# Learned estimates of DFT results for materials that may not exist (not first-principles results)

With ML-r²SCAN, we obtain for V16W3F3 (Pca21, orthorhombic) an interband ε2 at 1 eV of 55.7.
Calculations on LaCa3Li4 (P4/mmm, tetragonal) with ML-r²SCAN yield an interband ε2 at 1 eV of 27.4.
Calculations on Ba2IrAuC (P4/mmm) with ML-r²SCAN yield an interband ε2 at 1 eV of 7.2.
Calculations on Ti5Co6Ga (Pmmm, orthorhombic) with ML-r²SCAN yield an interband ε2 at 1 eV of 17.0.
Calculations on NdMgNi4F7 (F-43m, cubic) with ML-r²SCAN yield an interband ε2 at 1 eV of 2.50.
With ML-r²SCAN, we obtain for Mn2Co5Ir13 (P4/mmm, tetragonal) an interband ε2 at 1 eV of 79.
Calculations on Mg3Bi4Al (R-3m, rhombohedral) with ML-r²SCAN yield an interband ε2 at 1 eV of 17.6.
Calculations on LaYS2 (R3m, rhombohedral) with ML-r²SCAN+rVV10 yield an interband ε2 at 1 eV of 32.3.
With ML-r²SCAN, we obtain for YbZnSi2Pt (P4/mmm, tetragonal) an interband ε2 at 1 eV of 31.2.
Calculations on LaMg3Pt (P21/m) with ML-r²SCAN yield an interband ε2 at 1 eV of 45.0.
Calculations on CaMg7 (Fm-3m, cubic) with ML-r²SCAN yield an interband ε2 at 1 eV of 43.8.
Calculations on CoAl4Zn (P4/mmm, tetragonal) with ML-r²SCAN yield an interband ε2 at 1 eV of 26.5.